Predictions of a model fitted to DFT for real and hypothetical materials (not simulated directly).

When orthorhombic GdAuZn2 (No. 63) is calculated with ML-DFT-r2SCAN, the predicted band gap is 0.00 eV.

We ran ML-r2SCAN+rVV10 on rhombohedral GaGe3RuO10 (No. 166) (remark: without LO-TO splitting) and found that its highest zone-center phonon frequency is 815 cm-1.

When YB2(10-10) (P6/mmm) on top of IrF3(10-14) (R-3c) is calculated with ML-r2SCAN+rVV10 (remark: this method failed a lab check), the work of separation is 4.56 J/m².

We ran ML-r2SCAN+rVV10 on Zn10CdHg5S16 (Cmm2) and found that its mean lattice thermal conductivity with one isotope of each element at 300 K by the Boltzmann equation in r2SCAN is 1.58 W/(m K).

When La3Al2O7 (C2/m) is calculated with ML-DFT-r2SCAN, the mean linear thermal expansion at 300 K is 8.8 ppm/K.

When tetragonal Mg2HgBe2Se5 (No. 119) is calculated with ML-r2SCAN+rVV10, the mean lattice thermal conductivity with one isotope of each element at 300 K by the Boltzmann equation in r2SCAN is 3.6 W/(m K).

We ran ML-DFT-r2SCAN on PrOBr (P4/nmm) and found that its static dielectric constant is 12.4.

We ran ML-DFT-r2SCAN on the interchange of one Cu atom and one W atom in monoclinic copper tungstate (No. 13) (charge: 0) and found that its energy to exchange two nearby atoms is 3.32 eV.